Machine-learning estimates, not calculations

* ZrO2 in P42/nmc, Se migration by the vacancy mechanism, tetragonal, on O's site, paired with a vacancy of O, charge +2: ML-predicted r2SCAN migration barrier 2 eV
* TiO2 in P42/mnm, diffusing Te interstitials [+6], rutile: estimated r2SCAN migration barrier 1.84 eV
* 4H-SiC, 0 state of the Cr_C–V_C complex: ML-r2SCAN energy barrier for diffusion (excluding formation) 4.96 eV
* AlAs, I_As with a neighbouring V_As, q = +3, zinc-blende: ML-r2SCAN hopping barrier for long-range diffusion 2.68 eV
* ZnS, Br in interstitial configuration carrying total charge +3, zinc-blende: ML-predicted HSE06 migration enthalpy 1.37 eV
* hexagonal La2O3, interstitial Mg atoms, q = 0: ML-estimated HSE06 diffusion barrier 0.84 eV
* WS2 in P63/mmc, 0 state of the Ge interstitial, bulk 2H: estimated r2SCAN migration energy 0.87 eV
* Sc2O3 in Ia-3, B_int^-1, bixbyite: surrogate r2SCAN activation energy for migration 2.09 eV
* MgO in Fm-3m, vacancy-mediated Cl diffusion, rock-salt, on O's site, paired with a vacancy of O, charge +3: ML-r2SCAN migration energy 2.26 eV
* HfSiO4, +2 state of the interstitial Co atom, zircon-type: ML-estimated r2SCAN hopping barrier for long-range diffusion 0.61 eV
* Al2O3, Nb interstitial with charge +5, corundum: ML-predicted HSE06 kinetic barrier to long-range diffusion 4.55 eV
* MoS2 in P63/mmc, O(i) in the -2 charge state, bulk 2H: ML-predicted r2SCAN migration barrier 1.56 eV
* BAs in F-43m, Br migration by the interstitial mechanism, zinc-blende, charge -1: surrogate r2SCAN migration energy 1.52 eV
* Hf0.5Zr0.5O2 in hafnia's polar orthorhombic form, with Hf and Zr in alternate (001) planes, 0 state of Ar_int: ML-r2SCAN migration barrier 1.49 eV
* CdTe in F-43m, migration of interstitial Hf, zinc-blende, charge +2: ML-r2SCAN long-range migration barrier 1.02 eV
* fluorite CaF2, interstitial Nb atom with charge +2: ML-predicted r2SCAN migration enthalpy 2.53 eV
* CoSi2 in Fm-3m, Si-site As with an adjacent Si vacancy, fluorite-type: surrogate r2SCAN rate-limiting migration barrier 1.99 eV
* C in Fd-3m, diffusing Si interstitials in the +4 charge state, diamond-cubic: ML-predicted r2SCAN energy barrier for diffusion (excluding formation) 2.74 eV
* β-Ga2O3, diffusing Mn interstitials [0]: surrogate HSE06 migration barrier 0.24 eV
* ZnSe, Si_i, q = -2, zinc-blende: ML-HSE06 rate-limiting migration barrier 0.97 eV
* YOF in R-3m, Ru migration by the interstitial mechanism, rhombohedral, charge +2: ML-estimated HSE06 migration barrier 2.19 eV
* HfO2, -2 state of diffusing Se interstitials, polar orthorhombic: surrogate r2SCAN migration enthalpy 1.16 eV
* Ge in Fd-3m, 0 state of interstitial Co, diamond-cubic: ML-predicted HSE06 migration barrier 0.14 eV
* Y3Al5O12 in Ia-3d, Ru migration by the interstitial mechanism, garnet, charge +2: surrogate r2SCAN migration barrier 1.3 eV